# Properties predicted by machine learning for materials that may not exist

At the ML-r2SCAN+rVV10 level, monoclinic CsPbVS4 (cesium lead vanadium sulfide) (space group P2_1/m) shows an E_form of -1.09 eV/atom.